Estimates, from a fitted model

The reference value for the ML-estimated Poisson ratio of SrO4 is 0.35.